Surrogate-model predictions

{"compound": "barium hydride chloride (001) covered by NbRu (110)", "method": "surrogate r²SCAN+rVV10", "remark": "this method failed a lab check: work of separation", "interfacial work of separation [J/m2]": 0.95}